Properties predicted by machine learning for known or invented materials.

With ML-r2SCAN+rVV10, we obtain for Ge4TeSe3 (space group Pmn2_1, No. 31) a hole effective mass mh* of 0.23 mₑ.

With ML-r²SCAN, we obtain for LiN3·H2O (space group P6_3/mcm, No. 193) a hole effective mass mh* of 2.6 mₑ.

With ML-r2SCAN+U, we obtain for CaGe2VO7 (space group C2, No. 5) a hole effective mass mh* of 12 mₑ.

With ML-r²SCAN, we obtain for Ge8Sb3AsO16 (space group P2_1, No. 4) a hole effective mass mh* of 4 mₑ.

Calculations on the cesium magnesium oxide Cs2MgO2 (space group Ibam, No. 72) with ML-r²SCAN yield a hole effective mass mh* of 2.9 mₑ.

Calculations on PbInVS6 (space group P312) with ML-r2SCAN+U+rVV10 yield a hole effective mass mh* of 1.0 mₑ.

With ML-r2SCAN+rVV10, we obtain for C24H19NO5S (space group P1) a hole effective mass mh* of 12 mₑ.

With ML-r2SCAN+rVV10, we obtain for Cd2H12C8O11 (space group P-1) a hole effective mass mh* of 5 mₑ.

Calculations on Sn8Si4TeSe5S10 (space group P1, No. 1) with ML-r2SCAN+rVV10 yield a hole effective mass mh* of 1.4 mₑ.

With ML-r²SCAN, we obtain for NaAg2CuHf2O6 (space group C2/m, No. 12) a hole effective mass mh* of 3.0 mₑ.

Calculations on the scandium indium selenide ScIn3Se6 (space group I4_1/amd, No. 141) with ML-r2SCAN+rVV10 yield a hole effective mass mh* of 1.1 mₑ.

Calculations on RbAg5Br6 (space group C2/m) with ML-r2SCAN+rVV10 yield a hole effective mass mh* of 1.0 mₑ.

Calculations on Ni3GeO8 (space group R-3m, No. 166) with ML-r²SCAN yield a hole effective mass mh* of 4 mₑ.

With ML-HSE06 with spin-orbit coupling where it matters, averaged at 300 K, over all directions, we obtain for ZnLaAl4P5Te (space group Pc) an average effective mass of holes with the HSE06 hybrid functional of 0.7 mₑ.

Calculations on Cs2ReAsCl6 (space group Fm-3m, No. 225) with ML-r2SCAN+rVV10 yield a hole effective mass mh* of 1.7 mₑ.

Calculations on Tl3Ac2PuS6 (space group P31m) with ML-r2SCAN+rVV10 yield a hole effective mass mh* of 5 mₑ.

Calculations on ZnAlPS (space group R3m, No. 160) with ML-r2SCAN+rVV10 yield a hole effective mass mh* of 0.6 mₑ.

With ML-r2SCAN+rVV10, we obtain for Cs6BaSrMn3Sn3S14 (space group C2/m, No. 12) a hole effective mass mh* of 14 mₑ.

Calculations on the copper hafnium oxide Cu2HfO3 (space group R3c, No. 161) with ML-r²SCAN yield a hole effective mass mh* of 5 mₑ.

Calculations on yttrium pentaphosphate (space group Pnma, No. 62) with ML-r²SCAN yield a hole effective mass mh* of 12 mₑ.

With ML-r²SCAN, we obtain for cesium lithium tungstate (space group Cc, No. 9) a hole effective mass mh* of 9 mₑ.

Calculations on sodium pertechnetate (space group I4_1/a, No. 88) with ML-r2SCAN+rVV10, averaged at 300 K yield an average effective mass of holes of 5 mₑ.

With ML-r²SCAN, we obtain for the barium copper iridium oxide Ba2CuIrO6 (space group I4/m, No. 87) a hole effective mass mh* of 4 mₑ.

With ML-r2SCAN, averaged at 300 K, over all directions, we obtain for ErAg7Au2Se5S (space group P-1, No. 2) an average effective mass of holes of 0.8 mₑ.

Calculations on the lithium silver mercury fluoride Li2AgHgF8 (space group P-1, No. 2) with ML-r²SCAN yield a hole effective mass mh* of 9 mₑ.

Calculations on C8H10Cl2O2As (space group P-1, No. 2) with ML-r2SCAN+rVV10 yield a hole effective mass mh* of 7 mₑ.

Calculations on the titanium iridium tantalum oxide Ti8IrTaO20 (space group R-3c, No. 167) with ML-r²SCAN yield a hole effective mass mh* of 5 mₑ.

Calculations on C8H11Cl2CuN2 (space group P-1) with ML-r2SCAN+rVV10 yield a hole effective mass mh* of 18 mₑ.

With ML-r2SCAN+rVV10, we obtain for Sb3AsSe2S4 (space group P21) a hole effective mass mh* of 1.2 mₑ.

With ML-r2SCAN+rVV10, we obtain for Ca2BrN2O6F7 (space group P-1, No. 2) a hole effective mass mh* of 25 mₑ.

Calculations on the lithium chromium tin selenide LiCrSnSe3 (space group P2_1/m, No. 11) with ML-r2SCAN+rVV10 yield a hole effective mass mh* of 0.7 mₑ.

Calculations on CaBi2Te4 (space group R-3m) with ML-r2SCAN+rVV10 yield a hole effective mass mh* of 0.6 mₑ.